Estimates, from a fitted model

ML-estimated bandgap [eV]:
Sn2PrMgS6: 1.3
BaGa2O4 (barium gallate): 5.0
Cu4Tl2Pr3CBr15: 2.6
NbCu3AgSe4: 1.8
SrGdAgS3: 2.6
Sr21P40: 1.4
Mn2NbRbO7: 2.0
ZrSnO3: 2.7
Cs3B2I8.9F0.1: 3.1
AuSnRbS3: 2.4
Si0.7P0.3: 1.1
C2/m Ba2CaAs4Sb2: 0.67
CsBrI0.6F5.4: 3.2
CeCsTe2: 2.2
In2Na2SiSe6: 2.6
CrSeBr (chromium selenide bromide): 1.3
VYN2O: 1.7
CsNa3Ga2Se5: 2.8
YTaS0.04O3.96: 4.8
Gd2Rb4CBr3: 0.77
GaP0.06V2.94O9: 2.5
P-3m1 LiBiTe2: 0.04
RbEuP0.08As0.92S3: 1.8
AgTaS2O7: 3.6
Sr2Co0.06Cu6.94P6O24: 2.5
Sb1.8As0.2O3: 3.3
NbKSO6: 3.6
RhLaCaO4: 1.9
MnBaSeF: 2.1
RbVSnS5: 1.3
AlRbSe2: 3.5
Te2Ge2Bi2Se3: 0.45